Crystal, Theory, Remark, per-atom formation energy [eV/atom]
glassy Ni63Y24Si13 (at.%), ML-r²SCAN, a learned potential made the glass, -0.41
(Bi2O3)0.351(WO3)0.649 glass, ML-r2SCAN+rVV10, a learned potential made the glass, -1.92
Si51N21C18H10 glass (2.191 g/cc), ML-r2SCAN+rVV10, a learned potential made the glass, -0.17
Hf0.82Zr0.11La0.07O0.942N0.682 glass, ML-r2SCAN+rVV10, a learned potential made the glass, -2.86
Si0.46P0.34B0.12Zr0.08O1.641N0.313 glass, ML-r2SCAN+rVV10, a learned potential made the glass, -2.47
glassy Fe67Hf7B26 (at.%), ML-r²SCAN, a learned potential made the glass, -0.04
Ga25Bi25Ge10Se40 glass (at.%), ML-r2SCAN+rVV10, a learned potential made the glass, -0.32
Ge10As5S85 glass (at.%), ML-r2SCAN+rVV10, a learned potential made the glass, -0.03
amorphous Ni81Ba12B7 oxynitride with 47% N, ML-r2SCAN+rVV10, a learned potential made the glass, -0.81
W48Te12S40 glass (at.%), ML-r2SCAN+rVV10, a learned potential made the glass, -0.22
amorphous Ge29In30Se27Te14, ML-r2SCAN+rVV10, a learned potential made the glass, -0.20
(ZrO2)0.78(Na2O)0.22 glass, ML-r2SCAN+rVV10, a learned potential made the glass, -3.29
Ti29Al16P55 glass (at.%), ML-r²SCAN, a learned potential made the glass, -0.70
amorphous H49C32Si19 at 2.384 g/cm³, ML-r2SCAN+rVV10, a learned potential made the glass, 0.04
(In2O3)0.325(ZnO)0.517(SiO2)0.159 glass, ML-r2SCAN+rVV10, a learned potential made the glass, -1.88
amorphous Ti21Sb28Se41Te10, ML-r2SCAN+rVV10, a learned potential made the glass, -0.49